Estimates for ideal, clean interfaces

1. RhTe(10-11)/trigonal Pr2O3(0001) interface: ML-estimated r2SCAN+rVV10 (remark: this method failed a lab check: work of separation) work of separation 1.08 J/m²
2. Tm2O2S(0001)/WS2(0001) interface: ML-estimated r2SCAN+rVV10 work of separation 0.36 J/m²